Estimates for ideal, clean interfaces

We ran surrogate r²SCAN+rVV10 on Fm-3m Ir(100) on P4/mmm TaRu(110) and found that its W_sep is 7.07 J/m².